These calculated values have been blurred a little, so none is exact

monoclinic HfO2 in P21/c, Ca on Hf's site next to Lu on Hf's site / approximate HSE06 (remark: the host may rearrange around Ca_Hf–Lu_Hf(-1); the host may rearrange around Ca_Hf(0)) / complex binding energy (isolated defects minus complex) for (Ca_Hf–Lu_Hf)[1−] formed from Ca_Hf[0] + Lu_Hf[1−] 0.22 eV
cubic Sc2O3 in Ia-3, Mg on Sc's site next to Si on Sc's site / approximate HSE06 / (2−/0) charge transition level above the VBM 5.27 eV